# Neural-network predictions (not calculations)

## Sc4In7CuS16 [Pnnm]
ML-DFT (r2SCAN) results
conduction-band effective mass: 0.49 mₑ

## monolayer PdSe$_{2}$ in contact with Ta$_{2}$Se
ML-r²SCAN+rVV10 results
unrelaxed work of separation W$_{sep}$: 0.37 J/m2

## GeSe2 [P21/c], Br on Se's site, in the growth that favours it most
ML-r²SCAN+rVV10 with HSE06 band edges results
remark: further charges may be stable
formation energy (E$_{F}$ = E$_{g}$/2): 1.10 eV

## Ba$_{3}$RaTa$_{2}$Al$_{2}$O$_{12}$ [Cc, no. 9]
ML-hybrid DFT (HSE06) results
electronic dielectric constant: 4.04